tetragonal GaCuTa₄ (space group I422, tetragonal) was studied in ML-DFT (r2SCAN), where its plasma frequency equals 3.4 eV. orthorhombic Co₃Ba₂Ge₄ (space group Fmmm, orthorhombic) was studied in ML-DFT (r2SCAN), where its plasma frequency equals 1.8 eV. Within ML-DFT (r2SCAN), Ag2ZnRuO4 (space group C2/m) is found to have a plasma frequency of 0.8 eV. rhombohedral Ag₉La₂Ca (space group R3̄m, rhombohedral) was studied in ML-DFT (r2SCAN), where its plasma frequency equals 3.5 eV. Within ML-DFT (r2SCAN), monoclinic YPuPRu₂ (space group C2/c, monoclinic) is found to have a plasma frequency of 1.7 eV. Within ML-DFT (r2SCAN), hexagonal In₃Pt₂PdY₃ (space group P6̄2m, hexagonal) is found to have a plasma frequency of 3.9 eV. Within ML-DFT (r2SCAN), tetragonal In₄TaY₂ (space group I4/mmm, tetragonal) is found to have a plasma frequency of 3.6 eV. triclinic Bi₂Cu₅TmYSb (space group P1̄, triclinic) was studied in ML-DFT (r2SCAN), where its plasma frequency equals 2.2 eV.